Estimates for ideal, clean interfaces

Mg(0001) on Ti-ended Ti2AlC(0001) (211 MAX structure) | ML-predicted r²SCAN+rVV10 (remark: this method has passed no lab check, and failed one on pairs that react) | work of interfacial separation per unit area 2.65 J/m^2
P-6m2 WC(10-11) on P-3m1 Ti2O(10-10) | ML-predicted r²SCAN+rVV10 | interface separation energy 5.12 J/m^2
Pm-3m VIr3(111) on Fm-3m La(110) | ML-predicted r²SCAN+rVV10 | interface separation energy 3.42 J/m^2
HoHg(110) (Pm-3m)/ScB12(111) (Fm-3m) interface | ML-predicted r²SCAN+rVV10 | interface separation energy 3.48 J/m^2